These calculated values have been blurred a little, so none is exact.

Modelling Ru migration by the interstitial mechanism in GaAs (F-43m, zinc-blende, charge +2) (remark: At the highest saddle the closed shell isn't the lowest electronic state; If the spin changes on the way, to 2 unpaired electrons, the barrier in r2SCAN in the smaller cell could be as low as 1.29 eV; If the spin changes on the way, to 4 unpaired electrons, the barrier in r2SCAN in the smaller cell could be as low as 1.36 eV) with approximate DFT-HSE06, one finds that the migration barrier (in all three dimensions) is 1.8 eV.
The binding energy (positive if they attract) (Ca_Hf(-2) + Cu_i(+1) → Ca_Hf–Cu_i(-1)) for a nearest-neighbor Ca_Hf–Cuᵢ pair in m-HfO₂, according to approximate PBE0, is 1.01 eV.
Method: approximate DFT-r2SCAN; property: segregation energy (from the interior of Ge); structure: GaAs on Ge(001) with S incorporated on Ge sites at the interface (1.55 x 10^14 cm^-2); value: about -0.67 eV.
Turning to a nearest-neighbor In_Zn–Va_Zn pair in ZnO, the approximate DFT-HSE06 binding energy (positive if they attract) (Fermi level at the valence band's top) amounts to 0.48 eV.
In approximate r2SCAN+rVV10 with HSE06 band edges, the hole barrier from the lower sheet into the upper associated with a WSi₂N₄/SbI₃ van der Waals heterostructure (remark: this method failed a lab check: barrier for holes) is about -0.5 eV.
[approximate DFT-r2SCAN] The migration barrier (within the (0 0 1) plane) for Va_La-mediated Zn_La diffusion in trigonal La₂O₃ (P-3m1, no. 164, hexagonal, 4- charge state) (remark: The guest and the vacancy have formal charges of one sign, so they may repel, and be kept together only by the definition) is about 1.66 eV.
Result for a nearest-neighbor Hf_Ga–Va_O pair in beta-Ga₂O₃ (remark: at or just beyond a band edge in HSE06), approximate DFT-HSE06 level, transition level below conduction band (+1/0): about 0.0 eV.
With approximate DFT-r2SCAN, the top of the highest hop in which the guest moves for Va_Y-mediated Ca_Y diffusion in cubic Y₂O₃ (Ia-3, no. 206, bixbyite, 4- charge state) (remark: The guest and the vacancy have formal charges of one sign, so they may repel, and be kept together only by the definition) is about 2.3 eV.
Estimated metastable transition level below conduction band (+1/0) for a nearest-neighbor Si_Zr–Ta_Zr pair in monoclinic ZrO₂ (approximate DFT-HSE06): about 0.5 eV.
Here the binding energy (positive if they attract) (between neutral defects) for a nearest-neighbor S_O–Hᵢ pair in α-quartz SiO₂ is given by approximate DFT-HSE06 as 0.1 eV.
At the approximate DFT-HSE06 level, the binding energy (positive if they attract) (between neutral defects) for a nearest-neighbor Lu_Hf–Y_Hf pair in baddeleyite-type HfO₂ is about 0.89 eV.
Entry for the In₀.₃₇₅Al₀.₆₂₅As₀.₁₈₇₅Sb₀.₈₁₂₅–InₓGa₁₋ₓSb (x = 0.6875) heterointerface, pseudomorphic on InAs₀.₅Sb₀.₅(001): approximate HSE06+SOC hole barrier from the first layer into the second = about -0.28 eV.
The value we adopt for the approximate r2SCAN+rVV10 unrelaxed work of separation of monolayer PtSe2 on Sn(100) is about 0.36 J/m².
Note on a GeH/antimonene van der Waals heterostructure: electron barrier from the lower sheet into the upper with approximate r2SCAN+rVV10 with HSE06 band edges is about 0.1 eV.
As for a nearest-neighbor Hf_Y–Va_O pair in bixbyite Y₂O₃, the lowest energy found relative to the nearest pair (charge +3, 4.5 Å apart) with approximate DFT-r2SCAN comes out at about 0.11 eV.
What does approximate DFT-HSE06 give for the binding energy (positive if they attract) (between neutral defects) of a nearest-neighbor C_O–Si_Hf pair in o-HfO₂ (Pca2₁, no. 29)? 1.96 eV.
Density functional theory with approximate HSE06+SOC puts the hole barrier from the first layer into the second for the InₓAl₁₋ₓP (x = 0.5)–GaP₁₋ₓSbₓ (x = 0.3125) heterointerface, pseudomorphic on GaAs(001) at -0.84 eV.
